Rough figures, taken from calculations and perturbed at random

alpha-Al2O3 [R-3c], La on Al's site next to Ti on Al's site by approximate HSE06 hybrid DFT → (3+/2+) CTL above the VBM 0.08 eV